Surrogate-model predictions for materials that may not exist.

With ML-r2SCAN meta-GGA, we obtain for RhIrF (rhodium iridium fluoride) in No. 31 a universal elastic anisotropy (AU) of 3.
With ML-r2SCAN meta-GGA, we obtain for intermetallic InAgTi3 in No. 107 a universal elastic anisotropy (AU) of 4.
With ML-r2SCAN meta-GGA, we obtain for HoV7PtAu2O24 in P-6c2 a universal elastic anisotropy (AU) of 0.7.
Calculations on Fe2O(VO4) in C2/c with ML-r2SCAN+U yield a universal elastic anisotropy (AU) of 0.3.
With ML-r2SCAN meta-GGA, we obtain for Rb3SnF7 (rubidium tin fluoride) in No. 8 a universal elastic anisotropy (AU) of 0.9.
With ML-r2SCAN+U, we obtain for In5O8 (indium oxide) in No. 12 a universal elastic anisotropy (AU) of 1.1.
With ML-r2SCAN meta-GGA, we obtain for ordered LiTe0.5S0.5 in No. 115 a universal elastic anisotropy (AU) of 1.4.
With ML-r2SCAN meta-GGA, we obtain for Ba2NaBiO6 (barium sodium bismuth oxide) in No. 14 a universal elastic anisotropy (AU) of 0.20.
With ML-r2SCAN meta-GGA, we obtain for Zr5PtSb2 (zirconium platinum antimonide) in No. 225 a universal elastic anisotropy (AU) of 0.4.
Calculations on Ca2ThS4 (calcium thorium sulfide) in No. 65 with ML-r2SCAN meta-GGA yield a universal elastic anisotropy (AU) of 0.6.
Calculations on NaCoAsO4 in No. 148 with ML-r2SCAN+U yield a universal elastic anisotropy (AU) of 1.3.
Calculations on intermetallic Sr2YGa7 in No. 115 with ML-r2SCAN meta-GGA yield a universal elastic anisotropy (AU) of 0.24.